Estimated by a model fitted to DFT

Formula	Space group	System	Method	Remark	Result
monoclinic hafnia	-	(Vac_Hf + Lu_Hf) complex	ML-predicted HSE06 hybrid DFT	-	binding energy (positive if they attract) (Fermi level at mid-gap) -0.67 eV
wurtzite aluminum nitride	-	(Zr_Al + Mn_Al) complex	ML-HSE06 hybrid DFT	shallow levels aren't counted	transition level above valence band (+1/0) 1.75 eV
A-lanthana	-	(C_La + Be_La) complex	surrogate HSE06 hybrid DFT	shallow levels aren't counted	transition level above valence band (0/-2) 4.07 eV
zinc blende ZnSe	-	Sb interstitial migration, q=+3	estimated r2SCAN meta-GGA	-	migration barrier 1.13 eV
4H-silicon carbide	-	(Na_C + C_Si) complex	ML-predicted HSE06 hybrid DFT	shallow levels aren't counted	transition level above valence band (+3/+2) 0.32 eV
tetragonal rutile stannic oxide	-	(Ca_Sn + Al_Sn) complex	ML-predicted HSE06 hybrid DFT	shallow levels aren't counted	transition level above valence band (+1/0) 0.39 eV
BN	F-43m	Li migration by the vacancy mechanism, zinc-blende, on B's site, paired with a vacancy of B, charge -5	ML-estimated r2SCAN meta-GGA	-	migration barrier 3.11 eV
alpha-gallium(III) nitride	-	(Cu_Ga + Be_Ga) complex	surrogate HSE06 hybrid DFT	-	binding energy (positive if they attract) (Be_Ga(0) + Cu_Ga(0) → Be_Ga–Cu_Ga(0)) 0.47 eV
zinc blende ZnTe	-	Sb interstitial migration, q=-1	surrogate r2SCAN meta-GGA	-	migration barrier 0.77 eV
orthorhombic yttrium trifluoride	-	Hf interstitial migration, q=+4	ML-HSE06 hybrid DFT	-	migration barrier 2.4 eV
tetragonal stannous oxide	-	Ta interstitial migration, q=+2	ML-r2SCAN meta-GGA	-	migration barrier 1.23 eV
rock salt magnesia	-	Y interstitial migration, q=+1	estimated HSE06 hybrid DFT	-	migration barrier 1.18 eV
alpha-quartz germania	-	(H_i + Ta_Ge) complex	estimated HSE06 hybrid DFT	-	binding energy (positive if they attract) (between neutral defects) 2.53 eV
baddeleyite (zirconium dioxide)	-	(Y_Zr + B_Zr) complex	surrogate HSE06 hybrid DFT	-	binding energy (positive if they attract) (B_Zr(+1) + Y_Zr(-1) → B_Zr–Y_Zr(0)) 1.37 eV
cubic scandia	Ia-3	(Cl_i + F_O) complex	estimated HSE06 hybrid DFT	shallow levels aren't counted	transition level above valence band (+1/0) 3.32 eV
sapphire (aluminum oxide)	-	(Zn_Al + B_Al) complex	ML-predicted HSE06 hybrid DFT	-	binding energy (positive if they attract) (B_Al(+1) + Zn_Al(+1) → B_Al–Zn_Al(+2)) 0.29 eV
monoclinic IGZO	P2/m	(O_i + K_i) complex, ordered alloy	ML-predicted HSE06 hybrid DFT	-	binding energy (positive if they attract) (between neutral defects) 0.38 eV
diamond-cubic germanium	-	(Ni_i + Mg_Ge) complex	ML-estimated HSE06 hybrid DFT	shallow levels aren't counted	transition level above valence band (0/-1) 0.03 eV
quartz (silicon dioxide)	P3_221	(F_i + S_O) complex	estimated HSE06 hybrid DFT	-	binding energy (positive if they attract) (Fermi level at the valence band's top) 2.83 eV
diamond-cubic silicon	-	Cl interstitial migration, q=-1	ML-estimated HSE06 hybrid DFT	-	migration barrier 1.17 eV
antiferrodistortive STO	-	(W_Ti + Be_Sr) complex	ML-estimated HSE06 hybrid DFT	-	binding energy (positive if they attract) (Be_Sr(0) + W_Ti(+1) → Be_Sr–W_Ti(+1)) 0.11 eV
wurtzite beryllia	-	Fe interstitial migration, q=+1	ML-predicted r2SCAN meta-GGA	-	migration barrier 1.08 eV
β-silicon nitride	-	Y interstitial migration, q=+1	ML-predicted r2SCAN meta-GGA	-	migration barrier 0.35 eV
cubic copper(I) oxide	Pn-3m	(N_i + Li_i) complex	surrogate HSE06 hybrid DFT	shallow levels aren't counted	transition level above valence band (+1/0) 0.33 eV
2H-MoS2	P63/mmc	As on S's site next to Ta on Mo's site	surrogate HSE06 hybrid DFT	-	binding energy (positive if they attract) (As_S(-1) + Ta_Mo(-1) → As_S–Ta_Mo(-2)) -0.7 eV
zinc-blende SiGe	F-43m	As on Ge's site next to interstitial F, an ordered alloy	surrogate HSE06 hybrid DFT	-	binding energy (positive if they attract) (As_Ge(+1) + F_i(+1) → As_Ge–F_i(+2)) -0.24 eV
HfZrO4	Pc	B on Zr's site next to interstitial H, an ordered alloy	estimated HSE06 hybrid DFT	-	binding energy (positive if they attract) (B_Zr(0) + H_i(+1) → B_Zr–H_i(+1)) 0.92 eV
rhombohedral lithium tantalate	-	W interstitial migration, q=+2	surrogate HSE06 hybrid DFT	-	migration barrier 2.03 eV
monoclinic gallium(III) oxide	-	(Zn_Ga + P_O) complex	ML-estimated HSE06 hybrid DFT	-	binding energy (positive if they attract) (P_O(+5) + Zn_Ga(+1) → P_O–Zn_Ga(+6)) 3.56 eV
cubic yttria	Ia-3	(Sn_Y + Cd_Y) complex	estimated HSE06 hybrid DFT	shallow levels aren't counted	transition level above valence band (-2/-3) 5.64 eV
zinc blende cadmium telluride	-	vacancy-assisted diffusion of substitutional La on Cd sites, q=-1	ML-r2SCAN meta-GGA	-	migration barrier 1.66 eV
ZB gallium(III) arsenide	-	(Te_As + Re_Ga) complex	ML-estimated HSE06 hybrid DFT	shallow levels aren't counted	transition level above valence band (+1/0) 0.92 eV